At the ML-DFT-r2SCAN level, Lu2Zn2O5 [I-42d] (remark: without LO-TO splitting) shows a highest Γ-point phonon frequency of 623 cm^-1. According to ML-PBEsol+U, Eu2FeGe2Sb2F4 [Pnc2] (remark: without LO-TO splitting) has a highest Γ-point phonon frequency of 335 cm^-1. According to ML-DFT-r2SCAN, KH3F4 [R-3c] (remark: without LO-TO splitting) has a highest Γ-point phonon frequency of 2570 cm^-1. At the ML-r²SCAN+rVV10 level, Zr2PtSe6 [C2/m] (remark: without LO-TO splitting) shows a highest Γ-point phonon frequency of 257 cm^-1. According to ML-DFT-r2SCAN, CdSe2O5 [P2_1/c] (remark: without LO-TO splitting) has a highest Γ-point phonon frequency of 874 cm^-1. At the ML-PBEsol+U level, Sn2OF5 [C2/m] (remark: without LO-TO splitting) shows a highest Γ-point phonon frequency of 709 cm^-1. According to ML-DFT-r2SCAN, ISb3O8 [Pc] (remark: without LO-TO splitting) has a highest Γ-point phonon frequency of 815 cm^-1. At the ML-DFT-r2SCAN level, Li2Cu2O3 [I4_1/amd] (remark: without LO-TO splitting) shows a highest Γ-point phonon frequency of 625 cm^-1. At the ML-DFT-HSE06 level, BiSI [P2_1/c] (remark: without LO-TO splitting) shows a highest Γ-point phonon frequency of 305 cm^-1. According to ML-r²SCAN+rVV10, YBi2Te12Pb8 [R3c] (remark: without LO-TO splitting) has a highest Γ-point phonon frequency of 152 cm^-1. According to ML-DFT-r2SCAN, Y3NbAl4Ge4 [I4/mmm] (remark: without LO-TO splitting) has a highest Γ-point phonon frequency of 340 cm^-1. At the ML-r²SCAN+rVV10 level, CsNaBr2 [C2/c] (remark: without LO-TO splitting) shows a highest Γ-point phonon frequency of 188 cm^-1.